A fitted model's guesses (not first-principles results).

Calculations on trigonal Na$_2$TcF$_6$ in #164 (for T = 300 K) with ML-r2SCAN yield a tunnelling contribution as a percentage of thermal conductivity of 27.8.
Calculations on cubic Ba$_2$BiScO$_6$ in #225 (for T = 300 K) with ML-r2SCAN yield a tunnelling contribution as a percentage of thermal conductivity of 9.3.
With ML-r2SCAN, we obtain for rhombohedral MgTiO$_3$ in #148 (for T = 300 K) a tunnelling contribution as a percentage of thermal conductivity of 4.4.
With ML-r2SCAN+U, we obtain for hexagonal La$_4$MnSi$_3$O$_{13}$ in #173 (for T = 300 K) a tunnelling contribution as a percentage of thermal conductivity of 28.5.
With ML-r2SCAN, we obtain for BaHfSi3O9 in P-6c2 (at 300 kelvin) a tunnelling contribution as a percentage of thermal conductivity of 14.0.
Calculations on SrLaAgS2Se in Cmcm (at 300 K) with ML-r2SCAN+rVV10 yield a tunnelling contribution as a percentage of thermal conductivity of 9.8.
Calculations on monoclinic Ca$_4$SnP$_4$ in #12 (for T = 300 K) with ML-r2SCAN+rVV10 yield a tunnelling contribution as a percentage of thermal conductivity of 10.4.
Calculations on rhombohedral CdAl$_4$Sb$_4$Se in #160 (for T = 300 K) with ML-r2SCAN+rVV10 yield a tunnelling contribution as a percentage of thermal conductivity of 0.5.
Calculations on trigonal BaCaZn$_2$O$_2$Te$_2$ in #156 (for T = 300 K) with ML-r2SCAN yield a tunnelling contribution as a percentage of thermal conductivity of 3.1.
With ML-r2SCAN, we obtain for monoclinic BaAl$_2$P$_2$ in #14 (for T = 300 K) a tunnelling contribution as a percentage of thermal conductivity of 4.9.
With ML-r2SCAN, we obtain for rhombohedral Sr$_6$Y$_2$W$_3$O$_{18}$ in #166 (for T = 300 K) a tunnelling contribution as a percentage of thermal conductivity of 38.3.
With ML-r2SCAN+rVV10, we obtain for trigonal ZnBr$_2$ in #164 (for T = 300 K) a tunnelling contribution as a percentage of thermal conductivity of 9.1.
Calculations on rhombohedral Sr$_3$YRuO$_6$ in #167 (for T = 300 K) with ML-r2SCAN yield a tunnelling contribution as a percentage of thermal conductivity of 8.7.
Calculations on orthorhombic LaAgSeS in #35 (for T = 300 K) with ML-r2SCAN yield a tunnelling contribution as a percentage of thermal conductivity of 13.7.
Calculations on rhombohedral CsTmS$_2$ in #166 (for T = 300 K) with ML-r2SCAN+rVV10 yield a tunnelling contribution as a percentage of thermal conductivity of 1.5.
With ML-r2SCAN, we obtain for trigonal LaInTeO$_6$ in #163 (for T = 300 K) a tunnelling contribution as a percentage of thermal conductivity of 5.0.
With ML-r2SCAN+rVV10, we obtain for monoclinic Ca$_{18}$Sn$_3$As$_{12}$P$_2$ in #5 (for T = 300 K) a tunnelling contribution as a percentage of thermal conductivity of 22.1.
Calculations on trigonal TlGeTe$_3$ in #162 (for T = 300 K) with ML-r2SCAN+rVV10 yield a tunnelling contribution as a percentage of thermal conductivity of 14.6.
With ML-r2SCAN, we obtain for rhombohedral SrAl$_2$ZrO$_6$ in #146 (for T = 300 K) a tunnelling contribution as a percentage of thermal conductivity of 8.7.
Calculations on orthorhombic Ga$_2$Al$_2$As$_2$O$_9$ in #55 (for T = 300 K) with ML-r2SCAN yield a tunnelling contribution as a percentage of thermal conductivity of 8.9.
Calculations on rhombohedral Ba$_2$GaNbO$_6$ in #166 (for T = 300 K) with ML-r2SCAN yield a tunnelling contribution as a percentage of thermal conductivity of 12.0.
Calculations on orthorhombic NaClO$_4$ in #62 (for T = 300 K) with ML-r2SCAN yield a tunnelling contribution as a percentage of thermal conductivity of 30.2.
With ML-r2SCAN, we obtain for monoclinic RbLaP$_4$O$_{12}$ in #15 (for T = 300 K) a tunnelling contribution as a percentage of thermal conductivity of 27.1.
Calculations on rhombohedral Fe$_2$CrVO$_6$ in #146 (for T = 300 K) with ML-r2SCAN+U yield a tunnelling contribution as a percentage of thermal conductivity of 2.7.
Calculations on SiBr3F in Pnma (at 300 K) with ML-r2SCAN yield a tunnelling contribution as a percentage of thermal conductivity of 20.6.
With ML-r2SCAN, we obtain for tetragonal Be$_6$SiO$_8$ in #111 (for T = 300 K) a tunnelling contribution as a percentage of thermal conductivity of 0.9.
Calculations on orthorhombic Ba$_2$Ni(SeO$_3$)$_2$Cl$_2$ in #58 (for T = 300 K) with ML-r2SCAN+U yield a tunnelling contribution as a percentage of thermal conductivity of 20.5.
With ML-r2SCAN, we obtain for trigonal SrAlGeH in #158 (for T = 300 K) a tunnelling contribution as a percentage of thermal conductivity of 0.6.
Calculations on triclinic TiNbNi$_2$O$_6$ in #1 (for T = 300 K) with ML-r2SCAN+U yield a tunnelling contribution as a percentage of thermal conductivity of 5.9.
With ML-r2SCAN+U, we obtain for triclinic Ti$_2$V$_5$Mo$_2$O$_{14}$ in #2 (for T = 300 K) a tunnelling contribution as a percentage of thermal conductivity of 3.6.
With ML-r2SCAN+rVV10, we obtain for tetragonal CsDySe$_2$ in #88 (for T = 300 K) a tunnelling contribution as a percentage of thermal conductivity of 5.7.
With ML-r2SCAN, we obtain for monoclinic Sc$_2$GeO$_5$ in #14 (for T = 300 K) a tunnelling contribution as a percentage of thermal conductivity of 11.2.